These calculated values have been blurred a little, so none is exact.

Approximate HSE puts the donor ionization energy (+1/0) for the O_S-Re_W associate in 2H-tungsten disulphide at about 0.2 eV.
In approximate HSE, the double acceptor level (−1/−2) below Ec associated with Ca on Y's site next to N on O's site in cubic Y2O3 (Ia-3) is 2.40 eV.
For a system consisting of the F_O-Zn_Al associate in α-aluminium oxide, the approximate HSE donor ionization energy (+1/0) is about 7.43 eV.
According to approximate HSE, the donor ionization energy (+1/0) for the Zn_Ga-v_In associate in InGaZnO4 (indium gallium zinc oxide) (P2/m, modeled as an ordered alloy) (remark: Zn_Ga–v_In(+1) can rearrange into a lower defect; the host may rearrange around Zn_Ga–v_In(+1); a lower state of Zn_Ga–v_In(+1) may be missing; Zn_Ga–v_In(0) can rearrange into a lower defect; the host may rearrange around Zn_Ga–v_In(0); Zn_Ga–v_In can rearrange into a lower defect) equals about 2.4 eV.
